Properties predicted by machine learning for real and hypothetical materials (not simulated directly)

diamond (111) contacted by MoN was studied in ML-r2SCAN, where its interface energy equals 0.36 J/m².
Within ML-r2SCAN, Si (110) contacted by Y$_3$Au$_2$ is found to have an interface energy of -0.21 J/m².
Within ML-r2SCAN, InAlP$_2$ (001) contacted by Ir$_2$Si is found to have an interface energy of 0.73 J/m².
Si (001) contacted by Hf$_3$Ge$_2$ was studied in ML-r2SCAN, where its interface energy equals 0.72 J/m².
GaN (0001) contacted by Cu$_2$As was studied in ML-r2SCAN, where its interface energy equals 1.24 J/m².
Within ML-r2SCAN, Si (111) contacted by Hf$_5$Ga$_3$, with interfacial O is found to have an interface energy of -1.12 J/m².
AlP (001) contacted by YRh$_5$ was studied in ML-r2SCAN, where its interface energy equals -0.88 J/m².
TaS2 on 6H-SiC(000-1) was studied in ML-r2SCAN, where its interface energy equals 1.48 J/m².
Within ML-r2SCAN, Cd$_2$SeTe (001) contacted by HfRu is found to have an interface energy of 0.68 J/m².
Within ML-r2SCAN, Ge (001) contacted by Tl is found to have an interface energy of 0.69 J/m².
3C-SiC (110) contacted by Fe$_3$Si was studied in ML-r2SCAN, where its interface energy equals 3.09 J/m².
Within ML-r2SCAN, Mg on ZnTe(001) is found to have an interface energy of -0.42 J/m².
InAs (001) contacted by TiNi was studied in ML-r2SCAN, where its interface energy equals 0.16 J/m².
Within ML-r2SCAN, Ga$_2$AsSb (001) contacted by Au is found to have an interface energy of 0.31 J/m².
Within ML-r2SCAN, Si (111) contacted by Hf$_5$Si$_3$, with interfacial N is found to have an interface energy of 0.32 J/m².
Within ML-r2SCAN, WGe2 on InGaP2(110) is found to have an interface energy of 1.15 J/m².
Within ML-r2SCAN, InAlAs$_2$ (001) contacted by AuCu$_3$ is found to have an interface energy of 0.83 J/m².
SiGe (110) contacted by Hf$_5$Ga$_3$ was studied in ML-r2SCAN, where its interface energy equals 0.17 J/m².
Within ML-r2SCAN, InGaP$_2$ (110) contacted by IrO$_2$ is found to have an interface energy of -2.72 J/m².
Within ML-r2SCAN, AlSb (110) contacted by Hf$_2$Ni is found to have an interface energy of 0.39 J/m².
Within ML-r2SCAN, AlN (0001) contacted by VAu$_2$ is found to have an interface energy of 1.54 J/m².
Within ML-r2SCAN, InGaP$_2$ (001) contacted by HfSn is found to have an interface energy of -0.01 J/m².
Ge (111) contacted by YCu$_5$ was studied in ML-r2SCAN, where its interface energy equals 0.15 J/m².
Within ML-r2SCAN, Sc on InAs(110) is found to have an interface energy of -3.10 J/m².
Within ML-r2SCAN, an ErH₂ contact on CdS (0001̄) is found to have an interface energy of -1.80 J/m².
Within ML-r2SCAN, ZrMo2 on Si(111), with segregated B is found to have an interface energy of -0.15 J/m².
Within ML-r2SCAN, AlN (10$\bar{1}$0) contacted by Hf$_5$Si$_3$ is found to have an interface energy of 2.07 J/m².
Within ML-r2SCAN, Si (110) contacted by ErPt$_2$ is found to have an interface energy of -0.01 J/m².
Ga$_2$AsSb (001) contacted by Pd$_2$B was studied in ML-r2SCAN, where its interface energy equals 0.28 J/m².
Within ML-r2SCAN, AlN (000$\bar{1}$) contacted by Pt$_2$Si is found to have an interface energy of 1.84 J/m².
α-Ga$_2$O$_3$ (0001) contacted by ZrRu$_2$ was studied in ML-r2SCAN, where its interface energy equals -1.58 J/m².
InGaAs$_2$ (110) contacted by Pd$_5$In$_3$ was studied in ML-r2SCAN, where its interface energy equals 0.68 J/m².